Predictions of a model fitted to DFT for real and hypothetical materials (not simulated directly)

Calculations on NaTl₂ScBr₆ (P2₁/c) with ML-r²SCAN+rVV10 shifted to the HSE06 gap yield a refractive index at 589 nm of 2.09. Calculations on Ti₆InCl₁₂ (P1) with ML-r²SCAN+U shifted to the HSE06 gap yield a refractive index at 589 nm of 2.09. Calculations on MgSb₂F₁₂ (P1̄) with ML-r²SCAN+U+rVV10 shifted to the HSE06 gap yield a refractive index at 589 nm of 1.47. Calculations on Na₄Ce₂MnH₂S₈ (P6₃mc) with ML-r²SCAN+rVV10 shifted to the HSE06 gap yield a refractive index at 589 nm of 2.83.